Predictions of a model fitted to DFT for known or invented materials (not simulated directly).

[ML-r2SCAN+U+rVV10] Na5Ni2CoMn2O10 (space group P1): bulk modulus K = 128 GPa
[ML-r2SCAN+rVV10] tetragonal SrMg₄O₅ (space group I4): bulk modulus K = 136 GPa
[ML-r2SCAN+rVV10] orthorhombic aluminum oxyfluoride (space group Pmmn): bulk modulus K = 109 GPa
[ML-r²SCAN] Mo2NbC3 (space group P-3m1): bulk modulus K = 339 GPa
[ML-r2SCAN+rVV10] triclinic ZnCr₂ZrSe₆ (space group P1̄): bulk modulus K = 61 GPa
[ML-r2SCAN+rVV10] triclinic Ba₂MgCdSe₂S₂ (space group P1̄): bulk modulus K = 41.0 GPa
[ML-r²SCAN] Ge3VO6 (space group Cmc21): bulk modulus K = 32.8 GPa
[ML-r²SCAN] tetragonal YHfIn₆ (space group P4/mmm): bulk modulus K = 72 GPa
[ML-r2SCAN+rVV10] orthorhombic MgNiSnO₄ (space group Imma): bulk modulus K = 164 GPa
[ML-r2SCAN+U] Ra3Mo2O9 (space group Cm): bulk modulus K = 68 GPa
[ML-r²SCAN] monoclinic OsNbO₄ (space group Pc): bulk modulus K = 248 GPa
[ML-r²SCAN] tetragonal HfCoMg₅ (space group P4/mmm): bulk modulus K = 57 GPa
[ML-r²SCAN] ScPd6Si4 (space group P-6m2): bulk modulus K = 176 GPa
[ML-r²SCAN] tetragonal Ti₃Cr₂Rh (space group P4/mmm): bulk modulus K = 139 GPa
[ML-GGA-PBEsol] BaSrMgWO6 (space group F-43m): bulk modulus K = 139 GPa
[ML-GGA-PBEsol] LaMgTe (space group P-62m): bulk modulus K = 51.3 GPa